# Output of a DFT surrogate (not calculations)

| Compound | Symmetry | Functional | Mean electron effective mass [electron masses] |
|---|---|---|---|
| orthorhombic Fe1 K3 Mo2 O9 | Cmcm | ML-r2SCAN+rVV10 | 9.6 |
| rhombohedral Ir1 K1 Te2 | R-3m | ML-HSE06 with spin-orbit coupling where it matters, over all directions | 0.31 |
| hexagonal Al1 As4 Na3 Sr3 | P6_3mc | ML-r2SCAN+rVV10 | 0.242 |
| Mg2Sc2Te5 | C2/m | ML-r2SCAN+rVV10 | 0.58 |